Surrogate-model predictions for possibly hypothetical materials (not calculations):

## monoclinic Sr₂ZrTaO₆ [C2/m]
ML-r²SCAN results
ε1 at 633 nm: 0.8